| formula | space group | system | theory | remark | result |
|---|---|---|---|---|---|
| amorphous SiC$_{1.176}$N$_{0.765}$ (ρ = 2.965 g/cm³) | - | - | ML-r²SCAN+rVV10 | a learned potential made the glass | formation energy -0.19 eV/atom |
| Y2Th2UO10 | R-3m | - | ML-DFT-r2SCAN | - | bulk modulus 190 GPa |
| Cs2TiTeSe2 | Cmcm | - | ML-r²SCAN+rVV10 | - | mean electron effective mass 1.11 electron masses |
| a-Ho$_{0.8}$Mg$_{0.2}$O$_{1.4}$ in contact with single-layer MoSe$_{2}$ | - | - | ML-r²SCAN with hybrid band edges | a learned potential made the glass; this method failed a lab check; 4f levels left out | electron barrier 2.89 eV |
| YMn3Ge6Bi7O27 | R3 | - | ML-DFT-r2SCAN | - | hole mass 18.6 m_e |
| amorphous In57Zn34Sn9 oxide | - | - | ML-DFT-r2SCAN | a learned potential made the glass | static dielectric constant 15.3 |
| amorphous TiSiON (27.6 at.% Ti, 7.8 at.% Si, 52.3 at.% O and 12.3 at.% N) | - | - | ML-r²SCAN with HSE06's shift | a learned potential made the glass; this method failed a lab check | estimated Tauc gap 3.51 eV |
| InGa$_{2}$Se$_{4}$ | Imm2, No. 44 | - | ML-DFT-r2SCAN | - | mean electron effective mass 0.44 electron masses |
| bilayer of LiSc(OH)$_{4}$ | - | - | ML-r²SCAN+rVV10 | this method failed a lab check | work of separation 0.536 J/m² |
| NaTa0.25Sb0.75O3/K0.5Na0.5Ta0.5Sb0.5O3 on SrTiO3(001) | - | - | an ML model of a dielectric-dependent hybrid + spin-orbit coupling | this method failed a lab check | hole barrier from the first layer into the second -0.07 eV |
| CaP2O6As2H6 | P-3 | - | ML-r²SCAN+rVV10 | - | shear modulus 13.1 GPa |
| Tl$_{2}$PtSe$_{2}$ | Pbam, No. 55 | (110) facet | ML-RPBE | - | adsorption energy of COOH by RPBE 0.17 eV |
| Ag2Cr2SbS6 | C2/m | Cr on Sb's site | ML-r²SCAN+rVV10 with HSE06 band edges | further charges may be stable | transition level above valence band (0/-1) 0.85 eV |
| ScNbO$_{4}$ | Pnc2, No. 30 | molybdenum incorporated on the niobium sublattice, at the allowed chemical potentials that minimize its formation energy | ML-r²SCAN with HSE06 band edges | further charges may be stable | formation energy with Fermi level in mid gap -0.97 eV |
| Fd-3m YNi2(100) on R-3c Al2O3(0001) | - | - | ML-r²SCAN+rVV10 | this method failed a lab check | work of separation 2.52 J/m² |
| Cu$_{3}$Au$_{3}$Se$_{4}$S$_{8}$ | P2$_{1}$/m, No. 11 | (100) facet, from the bulk band edges | ML-DFT-HSE06 | - | ionization potential 5.64 eV |
| ScRu7C3 | Pmna | - | ML-DFT-r2SCAN | - | resistivity at 300 K 62 μΩ cm |
| VNi$_{3}$ (101) on hexagonal La (0001) | - | - | ML-r²SCAN+rVV10 | this method failed a lab check | work of separation 3.72 J/m² |
| Ca$_{9}$Zn$_{3}$Cr$_{4}$N$_{16}$ | Cmmm, No. 65 | - | ML-DFT-r2SCAN | - | mean electron effective mass 2.08 electron masses |
| La$_{3}$CuSiS$_{7}$ | P6$_{3}$, No. 173 | at T = 300 K | ML-DFT-r2SCAN | - | isotopically pure lattice thermal conductivity 2.78 W/(m K) |
| Cd$_{3}$Ru/a-SiO$_{2}$ interface | - | - | ML-DFT-r2SCAN | a learned potential made the glass | unrelaxed work of separation 0.14 J/m² |
| NaAsTiO$_{5}$ | C2/c, No. 15 | - | ML-DFT-r2SCAN | - | mean electron effective mass 1.32 electron masses |
| CuS/3C-SiC (110) contact | - | - | ML-r²SCAN with HSE06 band edges | this method failed a lab check | electron barrier 0.26 eV |
| KGdOF$_{2}$ | Pnma, No. 62 | - | ML-DFT-r2SCAN | - | shear modulus 27.9 GPa |